Surrogate-model predictions

Within ML-predicted r2SCAN+rVV10, Pnnm FeAs2(010) on P-4m2 AlInP2(112) [zincblende (110)] is found to have a W_sep of 0.86 J m-2.
Within ML-predicted r2SCAN+rVV10, Pm-3m ScPt3(100) on Fm-3m Ni(100) is found to have a W_sep of 4.21 J m-2.
C15 MgCu₂(111) on top of monoclinic Pt₃Si(11-1) was studied in ML-predicted r2SCAN+rVV10, where its W_sep equals 3.52 J m-2.
Within ML-predicted r2SCAN+rVV10, hexagonal ZrNi₃(10-11) on top of monoclinic Ni₃Sn₄(100) is found to have a W_sep of 3.68 J m-2.